For AlFeS<sub>3</sub>: ML-estimated bulk modulus ≈ 68 gigapascals